{"formula": "Y₃MnGe₅ (yttrium manganese germanide)", "sg": "Fdd2", "case": "neutral Mn vacancy defect (VMn), manganese chemical potential at its upper limit", "xc": "ML-r2SCAN meta-GGA", "formation energy [eV]": 0.21}
{"formula": "YB-terminated aluminium diboride-structured YB₂(112̄1)–Cu(111) interface", "xc": "ML-r2SCAN+rVV10", "remark": "this method failed a lab check", "work of separation [J/m²]": 2.90}
{"formula": "Nb-Al-Mg compound NbAl₆Mg₆", "sg": "P6/mmm", "case": "neutral Mg vacancy defect (VMg), magnesium chemical potential at its upper limit", "xc": "ML-r2SCAN meta-GGA", "formation energy [eV]": 0.69}
{"formula": "1L-GaSe/graphite interface", "xc": "ML-r2SCAN+rVV10 with HSE06 band edges", "remark": "this method failed a lab check", "electron barrier [eV]": 1.20}